Estimates, from a fitted model

The ML-estimated shear modulus of H4 Mg1 O6 S1, for what it's worth, is 25.9 GPa.
> what's the room-temperature ML-estimated modulus of rigidity of CeZnCo2?
32 GPa